Estimated by a model fitted to DFT

compound	symmetry	case	method	remark	result
α-Al2O3	R-3c	Na on Al's site next to Ti on Al's site	ML-predicted HSE06 hybrid DFT	shallow levels aren't counted	transition level above valence band (-2/-3) 7.27 eV
c-Si	-	Mn_{i}-Ni_{Si} associate	estimated HSE06 hybrid DFT	shallow levels aren't counted	transition level above valence band (0/-1) 1.02 eV
monoclinic HfO2	-	Mo_{Hf}-C_{O} associate	surrogate HSE06 hybrid DFT	shallow levels aren't counted	transition level above valence band (+6/+4) 1.92 eV
monoclinic Ga2O3	-	Sr_{Ga}-P_{O} associate	ML-HSE06 hybrid DFT	shallow levels aren't counted	transition level above valence band (+4/+2) 1.82 eV
4H-SiC	-	S_{C}-As_{Si} associate	ML-predicted HSE06 hybrid DFT	shallow levels aren't counted	transition level above valence band (+2/+1) 1.52 eV
wurtzite GaN	#186	Te_{N}-Sc_{Ga} associate	ML-predicted HSE06 hybrid DFT	shallow levels aren't counted	transition level above valence band (+2/+1) 0.31 eV